Learned estimates of DFT results for possibly hypothetical materials (not first-principles results)

rubidium calcium chloride Rb<sub>2</sub>CaCl<sub>4</sub> (space group I4/mmm, tetragonal) / ML-HSE06 / ε<sub>∞</sub>: 2.38
BaPd(TeO<sub>4</sub>)<sub>2</sub> (space group I23, cubic) / ML-HSE06 / ε<sub>∞</sub>: 3.96
ZnFe2(SbO4)2(OH)2 (space group P1) / ML-HSE06, on the structure from r²SCAN+U / electronic contribution to the relative permittivity at the HSE06 level: 3.99
GdScBeAg<sub>2</sub>F<sub>10</sub> (space group Imm2, orthorhombic) / ML-HSE06 / ε<sub>∞</sub>: 2.34
Na<sub>6</sub>Sb<sub>4</sub>S<sub>9</sub> (space group P1, triclinic) / ML-r2SCAN / ε<sub>elec</sub> from r2SCAN: 5.82
Co(H<sub>3</sub>PO<sub>4</sub>)<sub>2</sub>(H<sub>2</sub>PO<sub>4</sub>)<sub>2</sub> (space group P-1, triclinic) / ML-r²SCAN+U+rVV10 and HSE06 / ε<sub>∞</sub>: 2.37
LiBO<sub>2</sub> (space group P2<sub>1</sub>/c, monoclinic) / ML-HSE06 / ε<sub>∞</sub>: 2.42
Hf3Be2Si23N36 (space group Cm) / ML-r2SCAN / ε<sub>elec</sub> from r2SCAN: 4.59
cesium gold chloride CsAuCl<sub>6</sub> (space group R-3, rhombohedral) / ML-HSE06 / ε<sub>∞</sub>: 3.52
BaSc2(TeO3)4 (space group P-1) / ML-r²SCANh / ε<sub>∞</sub>: 3.71
CaRh2O6 (space group P-31m) / ML-HSE06 / ε<sub>∞</sub>: 11.9
Rb<sub>2</sub>Er<sub>2</sub>Ga<sub>2</sub>Ge<sub>2</sub>O<sub>11</sub> (space group P-1, triclinic) / ML-r2SCAN / ε<sub>∞</sub>: 3.10
silver rubidium sulfide AgRb<sub>5</sub>S<sub>8</sub> (space group F-43m, cubic) / ML-HSE06 / ε<sub>∞</sub>: 3.55
lithium magnesium bromide LiMg<sub>2</sub>Br<sub>5</sub> (space group I4<sub>1</sub>/amd, tetragonal) / ML-r2SCAN / ε<sub>elec</sub> from r2SCAN: 3.20
Cu<sub>2</sub>ZnSiTe<sub>4</sub> (space group Pc, monoclinic) / ML-HSE06 / ε<sub>∞</sub>: 9.1
Si<sub>2</sub>N<sub>2</sub>Te (space group Cmc2<sub>1</sub>, orthorhombic) / ML-r2SCAN / ε<sub>elec</sub> from r2SCAN: 5.84
Cd3AgSbO6 (space group R-3c) / ML-r2SCAN / ε<sub>∞</sub>: 4.74
BeSiP<sub>2</sub> (space group Pca2<sub>1</sub>, orthorhombic) / ML-r²SCAN and r²SCAN+rVV10 / ε<sub>∞</sub>: 8.7
Na<sub>6</sub>Mg<sub>2</sub>Ge<sub>4</sub>O<sub>15</sub> (space group P2<sub>1</sub>/c, monoclinic) / ML-r2SCAN / ε<sub>∞</sub>: 2.66
Ba<sub>3</sub>Nb<sub>4</sub>V<sub>2</sub>Si<sub>3</sub>O<sub>24</sub> (space group C2/m, monoclinic) / ML-r2SCAN / ε<sub>elec</sub> from r2SCAN: 4.18
scandium gadolinium oxide ScGdO<sub>3</sub> (space group R-3c, rhombohedral) / ML-r2SCAN / ε<sub>∞</sub>: 4.52
S<sub>2</sub>As<sub>2</sub>Ca<sub>5</sub> (space group Pnma, orthorhombic) / ML-r2SCAN / ε<sub>∞</sub>: 6.05
RuAsP (space group Pmn21) / ML-HSE06 / ε<sub>∞</sub>: 16.3
Sr<sub>2</sub>SiTe<sub>2</sub>S<sub>2</sub> (space group P2<sub>1</sub>/m, monoclinic) / ML-r²SCAN and r²SCAN+rVV10 / ε<sub>∞</sub>: 5.83
yttrium aluminum nitride YAl<sub>11</sub>N<sub>12</sub> (space group Cmce, orthorhombic) / ML-r2SCAN / ε<sub>elec</sub> from r2SCAN: 4.52
Mg<sub>2</sub>Ga<sub>5</sub>HgSe<sub>8</sub>O<sub>2</sub> (space group Pbca, orthorhombic) / ML-r2SCAN / ε<sub>∞</sub>: 5.92
Hg<sub>2</sub>As<sub>2</sub>O<sub>7</sub> (space group Fd-3m, cubic) / ML-r2SCAN / ε<sub>∞</sub>: 5.86
Cd2SSe (space group I-42d) / ML-r2SCAN / ε<sub>elec</sub> from r2SCAN: 6.05
Tb<sub>4</sub>N<sub>2</sub>Te<sub>3</sub> (space group R3c, rhombohedral) / ML-r2SCAN / ε<sub>∞</sub>: 8.6
KMgBS<sub>3</sub> (space group Cc, monoclinic) / ML-HSEsol / ε<sub>∞</sub>: 3.46
rubidium tungsten fluoride Rb<sub>3</sub>WF<sub>7</sub> (space group P4/mbm, tetragonal) / ML-r²SCAN+U and HSE06 / ε<sub>∞</sub>: 2.15
Sr<sub>3</sub>Te<sub>2</sub>S (space group P-3m1, trigonal) / ML-r²SCAN and r²SCAN+rVV10 / ε<sub>∞</sub>: 5.07